Learned estimates of DFT results for real and hypothetical materials:

We ran ML-r2SCAN+rVV10 on the (201) facet of monoclinic As₂TeSe₂ (C2/m, no. 12) and found that its valence band maximum below the vacuum level is 5.26 eV.
When the (001) facet of triclinic Co₂NiCO₂F₆ (P-1, no. 2) is calculated with ML-r²SCAN, the valence band maximum below the vacuum level is 5.94 eV.
When the (11-3) facet of monoclinic CsKBr₂ (C2/c, no. 15) is calculated with ML-r²SCAN, the valence band maximum below the vacuum level is 5.85 eV.
We ran ML-r²SCAN on the (11-20) surface of ZnInON (P3m1) and found that its valence band maximum below the vacuum level is 5.47 eV.
When the (10-10) facet of hexagonal MgPo (P6₃/mmc, no. 194) is calculated with ML-r2SCAN+rVV10, the valence band maximum below the vacuum level is 5.20 eV.
We ran ML-r²SCAN on the (101) surface of C5H6O2N2 (Ibam) and found that its valence band maximum below the vacuum level is 5.96 eV.
We ran ML-r²SCAN on the (102) facet of tetragonal PdIn₂Se₄ (P4/mcc, no. 124) and found that its valence band maximum below the vacuum level is 5.62 eV.
When the (100) facet of orthorhombic SrGeN₂ (Pna2₁, no. 33) is calculated with ML-GGA-PBEsol, the valence band maximum below the vacuum level is 3.22 eV.
When the (010) facet of orthorhombic Fe₅RhTe₃O₁₈ (Cmm2, no. 35) is calculated with ML-r²SCAN, the valence band maximum below the vacuum level is 6.74 eV.
We ran ML-r²SCAN on the (10-12) facet of trigonal LiTlZn₁₄S₁₆ (P3m1, no. 156) and found that its valence band maximum below the vacuum level is 6.00 eV.
When the (110) facet of tetragonal Li₄Ti₄FeSb₃O₁₆ (I-4, no. 82) is calculated with ML-r²SCAN, the valence band maximum below the vacuum level is 5.20 eV.
When the (106) surface of CaBeO2 (I-42d) is calculated with ML-r²SCAN, the valence band maximum below the vacuum level is 4.85 eV.